# Surrogate-model predictions for possibly hypothetical materials

[ML-r²SCAN] La7Sc4Sn4Te [#123]: width of the energy range where the principal components of Re ε differ in sign = 0.000 eV